Neural-network predictions (not calculations).

When amorphous Si70Ba30 oxynitride with 19% N is calculated with ML-r2SCAN with HSE06's shift (remark: a learned potential made the glass; this method failed a lab check), the n (λ = 633 nm) is 1.689.
When amorphous Si0.64B0.28Ba0.08O1.78 is calculated with ML-r2SCAN with HSE06's shift (remark: a learned potential made the glass; this method failed a lab check), the n (λ = 633 nm) is 1.494.